Calculated results with some random noise added

At the approximate HSE06 level, a nearest-neighbor pair of nitrogen at an oxygen site and magnesium on the hafnium site in monoclinic HfO2 (remark: Mg_Hf–N_O(+3) has rearranged away from the named sites; the host may rearrange around N_O(+3)) shows a binding energy (positive if they attract) (Mg_Hf(0) + N_O(+3) → Mg_Hf–N_O(+3)) of 3.35 eV.